Machine-learning estimates, not calculations

With ML-predicted r2SCAN+rVV10, we obtain for AgGaTe₂(110)/InS(010) a W_sep of 0.56 J/m².